* Rh3NaCs2F12 (space group C2): ML-r2SCAN meta-GGA estimated least direct gap 1.47 eV